## As16Nb61Se23 glass
ML-r²SCAN+rVV10 results
remark: a learned potential made the glass
density: 7.20 g/cm³

## B14Ni45W41 glass
ML-r2SCAN results
remark: a learned potential made the glass
density: 14.21 g/cm³

## Hf0.51Mg0.37Al0.12O1.57 glass
ML-r²SCAN+rVV10 results
remark: a learned potential made the glass
density: 7.02 g/cm³

## amorphous Zn63In25Al12 oxide
ML-r²SCAN+rVV10 results
remark: a learned potential made the glass
density: 5.65 g/cm³

## amorphous In57Mg26Mo10Ge7 oxide
ML-r²SCAN+rVV10 results
remark: a learned potential made the glass
density: 5.91 g/cm³

## amorphous Zr84Ni9Si7 oxide
ML-r²SCAN+rVV10 results
remark: a learned potential made the glass
density: 5.33 g/cm³

## amorphous La66Ba34 oxide
ML-r²SCAN+rVV10 results
remark: a learned potential made the glass
density: 5.82 g/cm³

## In0.54Ga0.27Zn0.19O1.405 glass
ML-r²SCAN+rVV10 results
remark: a learned potential made the glass
density: 6.27 g/cm³

## B25Nb10Ti4Zr61 glass
ML-r2SCAN results
remark: a learned potential made the glass
density: 6.36 g/cm³

## Ga52Sb28Se20 glass
ML-r²SCAN+rVV10 results
remark: a learned potential made the glass
density: 5.46 g/cm³

## amorphous Ta55Ti20La18Zr7 oxide
ML-r²SCAN+rVV10 results
remark: a learned potential made the glass
density: 6.79 g/cm³

## B18Co54Ga18Mo10 glass
ML-r2SCAN results
remark: a learned potential made the glass
density: 8.49 g/cm³

## Ga0.66Ta0.21Sn0.07Si0.06O1.775 glass
ML-r²SCAN+rVV10 results
remark: a learned potential made the glass
density: 5.83 g/cm³

## Ge32S57Se11 glass
ML-r²SCAN+rVV10 results
remark: a learned potential made the glass
density: 2.88 g/cm³

## Zr0.57Si0.27Ca0.16O1.84 glass
ML-r²SCAN+rVV10 results
remark: a learned potential made the glass
density: 4.25 g/cm³

## Al0.52Si0.48OxNy glass (N/(N+O) = 0.15)
ML-r²SCAN+rVV10 results
remark: a learned potential made the glass
density: 2.80 g/cm³

## As5S69Se26 glass
ML-r²SCAN+rVV10 results
remark: a learned potential made the glass
density: 2.69 g/cm³

## B0.76Zn0.1Ca0.09Al0.05O1.405 glass
ML-r²SCAN+rVV10 results
remark: a learned potential made the glass
density: 2.47 g/cm³

## amorphous La73Pd27 oxide
ML-r²SCAN+rVV10 results
remark: a learned potential made the glass
density: 6.27 g/cm³

## Co68Ta22W10 glass
ML-r2SCAN results
remark: a learned potential made the glass
density: 12.80 g/cm³

## Y0.43Al0.39Hf0.18O1.59 glass
ML-r²SCAN+rVV10 results
remark: a learned potential made the glass
density: 5.40 g/cm³

## Bi25S45Te30 glass
ML-r²SCAN+rVV10 results
remark: a learned potential made the glass
density: 5.19 g/cm³

## B0.52Mg0.48O1.26 glass
ML-r²SCAN+rVV10 results
remark: a learned potential made the glass
density: 2.56 g/cm³

## Si0.45Ge0.28Mg0.27O1.73 glass
ML-r²SCAN+rVV10 results
remark: a learned potential made the glass
density: 3.08 g/cm³

## Hf0.59La0.31Mg0.1O1.745 glass
ML-r²SCAN+rVV10 results
remark: a learned potential made the glass
density: 7.92 g/cm³

## Zr0.51Hf0.49OxNy glass (N/(N+O) = 0.11)
ML-r²SCAN+rVV10 results
remark: a learned potential made the glass
density: 7.56 g/cm³

## Al0.63Si0.31Mg0.06O1.625 glass
ML-r²SCAN+rVV10 results
remark: a learned potential made the glass
density: 2.86 g/cm³

## Al18Ba5Co50Nb27 glass
ML-r2SCAN results
remark: a learned potential made the glass
density: 7.26 g/cm³

## In4Se40Te56 glass
ML-r²SCAN+rVV10 results
remark: a learned potential made the glass
density: 5.33 g/cm³

## Se69Si21Te10 glass
ML-r²SCAN+rVV10 results
remark: a learned potential made the glass
density: 3.84 g/cm³

## amorphous Hf79Al21 oxynitride with 16% N
ML-r²SCAN+rVV10 results
remark: a learned potential made the glass
density: 8.70 g/cm³

## Sb29Se67Te4 glass
ML-r²SCAN+rVV10 results
remark: a learned potential made the glass
density: 5.10 g/cm³